# A fitted model's guesses for real and hypothetical materials (not calculations)

Formula, Space group, Case, Theory, Remark, Result
Li2MgHgP2, I-42d, Mn on Mg's site, "an ML model of the study of a defect (r2SCAN, against HSE06's band edges)", further charges may be stable, "defect's formation energy in mid-gap, under the growth that favours it 0.10 eV"
GaSe, R3m, "S on Se's site, in the growth that favours it most", ML-r2SCAN+rVV10 with HSE06 band edges, further charges may be stable, formation energy with Fermi level in mid gap 0.09 eV